Values estimated by a neural network for real and hypothetical materials (not simulated directly).

[ML-HSE06+SOC] In0.375Ga0.625As0.8125Sb0.1875/CdSe on In0.875Al0.125As(001) (remark: this method failed a lab check): ΔE_c (CdSe relative to In₀.₃₇₅Ga₀.₆₂₅As₀.₈₁₂₅Sb₀.₁₈₇₅) = 0.1 eV
[ML-HSE06+SOC] In₀.₂₅Ga₀.₇₅As₀.₁₂₅P₀.₈₇₅–GaP₀.₆₂₅As₀.₃₇₅ heterointerface on GaP(001) (remark: this method failed a lab check): ΔE_c (GaAs₀.₃₇₅P₀.₆₂₅ relative to In₀.₂₅Ga₀.₇₅As₀.₁₂₅P₀.₈₇₅) = 0.1 eV
[ML-HSE06+SOC] GaSb₀.₁₈₇₅As₀.₈₁₂₅–Ge₀.₁₅₆₂₅Si₀.₈₄₃₇₅ heterointerface on Si₀.₉₃₇₅Ge₀.₀₆₂₅(001) (remark: this method failed a lab check): ΔE_c (Si₀.₈₄₃₇₅Ge₀.₁₅₆₂₅ relative to GaAs₀.₈₁₂₅Sb₀.₁₈₇₅) = -0.3 eV
[ML-HSE06+SOC] AlSb₀.₆₈₇₅As₀.₃₁₂₅–AlAs₀.₃₁₂₅P₀.₅Sb₀.₁₈₇₅ heterointerface on In₀.₁₂₅Ga₀.₈₇₅As(001) (remark: this method failed a lab check): ΔE_c (AlAs₀.₃₁₂₅P₀.₅Sb₀.₁₈₇₅ relative to AlAs₀.₃₁₂₅Sb₀.₆₈₇₅) = -0.2 eV